* a-Nb2O5-ZrO2-La2O3-Bi2O3 (35.5 mol% Nb2O5, 18.5 mol% La2O3 and 7.3 mol% Bi2O3, balance ZrO2): ML-r2SCAN+rVV10 (remark: a learned potential made the glass) E 86 GPa
* amorphous In48Sb22Zn19Hf11 oxide: ML-r2SCAN+rVV10 (remark: a learned potential made the glass) material density 6.86 g/cm3
* Mn4Y2Ca2O11 (space group Ibam, no. 72): ML-r²SCAN bulk modulus K 153 GPa
* PuLa2N4 (space group Pbam, no. 55): ML-HSE predicted band gap 1.41 eV
* TlTeIrCl6 (space group C2, no. 5): ML-r2SCAN+U+rVV10 me* 2.65 m_e
* KC2H3O3 homobilayer: ML-r2SCAN+rVV10 (remark: this method failed a lab check) energy per unit area required to separate the layers 0.223 J/m²
* Ti3W in contact with amorphous HfO2: ML-r²SCAN (remark: a learned potential made the glass) work per unit area to separate the interface without relaxation 3.85 J/m²
* Fm-3m LaTe(100) on P4mm PbHfO3(100): ML-r2SCAN+rVV10 (remark: this method failed a lab check) work per unit area to separate the interface into two free surfaces 1.47 J/m²
* C5H5N6NaO (space group P21/c, no. 14): ML-r2SCAN+rVV10 effective mass (holes) 10.2 m_e
* Rb12Te3Pb2Se5 (space group P21, no. 4): ML-r2SCAN+rVV10 effective mass (holes) 8.3 m_e
* a-Se44S36Ge20: ML-r2SCAN+D3 (remark: a learned potential made the glass) predicted energy gap excluding band tails 2.02 eV
* VRbS3 (space group Cmc21, no. 36): ML-r2SCAN+rVV10 formation enthalpy -1.18 eV per atom
* Al4GaAg5Sc2 (space group Amm2, no. 38): ML-r²SCAN G-modulus 44.6 GPa
* Ag4Ba2Sb3As (space group P-4m2, no. 115): ML-r2SCAN+rVV10 predicted band gap 0.00 eV
* AlOsFe2 (space group Imma, no. 74): ML-r²SCAN predicted band gap 0.00 eV
* ZrGeTe4 (010) with a RhSi (100) overlayer: ML-r2SCAN+rVV10 (remark: this method failed a lab check) work per unit area to separate the interface into two free surfaces 0.70 J/m²